Estimates, from a fitted model

For each compound: ML-estimated indentation hardness [GPa]; ML-estimated Young's modulus [gigapascals]; ML-estimated volume per atom [Å³]; ML-estimated characteristic Debye temperature [K]; ML-estimated formation energy [eV/atom]
MnSi0.98Sn0.02 = 12 263 11.99 647 -0.34
TiTaZrHfYC5 (Fm-3m) = 22 372 12.64 580 -0.90
Ta0.92Mo3.08 = 4.3 317 16.03 405 -0.14
Ta3GeC = 9 282 14.50 340 -0.55
Ni2ErN2C = 10 198 10.91 402 -0.55
Yb2Sn1.98Ru0.02O7 = 15 241 12.33 484 -2.83
BrCl5 = 0.45 10.6 28.7 142 -0.14
CoY2Ge2 = 6.7 151 19.77 362 -0.82